formula	symmetry	theory	bulk modulus B [GPa]
LuPdSn	No. 189	ML-r2SCAN	108
ZnSn2F6	No. 14	ML-r2SCAN	13